A fitted model's guesses for possibly hypothetical materials.

ML-r²SCAN+D3 gives amorphous Ge18As15Se67 (remark: a learned potential made the glass) an estimated band gap E_g excluding band-tail states of 1.80 eV.
ML-hybrid DFT (HSE06) predicts that amorphous Si93Y7 oxide (remark: a learned potential made the glass) has an estimated energy gap including band tails of 6.26 eV.
ML-r²SCAN+D3 predicts that melt-quenched amorphous silicon-arsenic-selenium (12 at.% Si, 8 at.% As and 80 at.% Se) (remark: a learned potential made the glass) has an estimated band gap E_g excluding band-tail states of 1.79 eV.
ML-r²SCAN+D3 gives amorphous As22Sb17Te61 (remark: a learned potential made the glass) an estimated band gap E_g excluding band-tail states of 0.94 eV.
ML-hybrid DFT (HSE06) gives melt-quenched amorphous germanium-arsenic-antimony-tellurium-selenium (10 at.% Ge, 18 at.% As, 23 at.% Sb, 11 at.% Te and 38 at.% Se) (remark: a learned potential made the glass) an estimated band gap E_g excluding band-tail states of 1.71 eV.
ML-hybrid DFT (HSE06) predicts that melt-quenched amorphous germanium-silicon-tellurium-selenium (6 at.% Ge, 5 at.% Si, 59 at.% Te and 30 at.% Se) (remark: a learned potential made the glass) has an estimated band gap E_g excluding band-tail states of 1.47 eV.
ML-hybrid DFT (HSE06) predicts that amorphous Al67Sb33 oxide (remark: a learned potential made the glass) has an estimated energy gap including band tails of 4.24 eV.
ML-hybrid DFT (HSE06) predicts that melt-quenched amorphous silicon-antimony-tellurium-sulfur (28 at.% Si, 14 at.% Sb, 4 at.% Te and 54 at.% S) (remark: a learned potential made the glass) has an estimated band gap E_g excluding band-tail states of 2.72 eV.
ML-hybrid DFT (HSE06) predicts that amorphous Si$_{0.88}$Mg$_{0.06}$Y$_{0.06}$O$_x$N$_y$ (N/(N+O) = 0.39) (remark: a learned potential made the glass) has an estimated energy gap including band tails of 4.46 eV.
ML-DFT (r2SCAN) predicts that amorphous Si78Al17Ti5 oxynitride with 30% N (remark: a learned potential made the glass) has an estimated energy gap including band tails of 2.34 eV.
ML-hybrid DFT (HSE06) gives amorphous As27Ga22Si6Te40Se5 (remark: a learned potential made the glass) an estimated band gap E_g excluding band-tail states of 1.65 eV.
ML-hybrid DFT (HSE06) predicts that amorphous Ge10As90 (remark: a learned potential made the glass) has an estimated band gap E_g excluding band-tail states of 1.73 eV.
ML-r²SCAN+D3 predicts that amorphous Si8As5Te42Se45 (remark: a learned potential made the glass) has an estimated band gap E_g excluding band-tail states of 1.23 eV.
ML-hybrid DFT (HSE06) predicts that amorphous Al57As43 oxide (remark: a learned potential made the glass) has an estimated energy gap including band tails of 4.84 eV.
ML-hybrid DFT (HSE06) predicts that melt-quenched amorphous germanium-arsenic-tellurium-sulfur (11 at.% Ge, 33 at.% As, 23 at.% Te and 33 at.% S) (remark: a learned potential made the glass) has an estimated band gap E_g excluding band-tail states of 1.93 eV.
ML-r²SCAN+D3 gives melt-quenched amorphous gallium-antimony-tellurium-selenium (8 at.% Ga, 15 at.% Sb, 56 at.% Te and 21 at.% Se) (remark: a learned potential made the glass) an estimated band gap E_g excluding band-tail states of 0.97 eV.
ML-DFT (r2SCAN) gives amorphous As51Cd28Al21 oxide (remark: a learned potential made the glass) an estimated energy gap including band tails of 3.12 eV.
ML-DFT (r2SCAN) predicts that amorphous Al47Si45Y8 oxide (remark: a learned potential made the glass) has an estimated energy gap including band tails of 4.53 eV.
ML-hybrid DFT (HSE06) gives melt-quenched amorphous germanium-antimony-tellurium-sulfur (10 at.% Ge, 29 at.% Sb, 55 at.% Te and 6 at.% S) (remark: a learned potential made the glass) an estimated band gap E_g excluding band-tail states of 1.30 eV.
ML-hybrid DFT (HSE06) predicts that amorphous Si63Al24Ti13 oxide (remark: a learned potential made the glass) has an estimated energy gap including band tails of 4.55 eV.
ML-hybrid DFT (HSE06) predicts that amorphous Si$_{0.5}$Sc$_{0.24}$Al$_{0.16}$Y$_{0.1}$O$_x$N$_y$ (N/(N+O) = 0.24) (remark: a learned potential made the glass) has an estimated energy gap including band tails of 4.45 eV.
ML-DFT (r2SCAN) gives melt-quenched amorphous Ti₁₇.₄Si₁₂.₅Sc₇.₉O₄₃.₆N₁₈.₇ (remark: a learned potential made the glass) an estimated energy gap including band tails of 2.17 eV.
ML-DFT (r2SCAN) gives melt-quenched amorphous Si-Al-La-O (cation ratio Si:Al:La = 41:38:21) (remark: a learned potential made the glass) an estimated energy gap including band tails of 4.33 eV.
ML-DFT (r2SCAN) gives amorphous Si48Y43La9 oxide (remark: a learned potential made the glass) an estimated energy gap including band tails of 4.58 eV.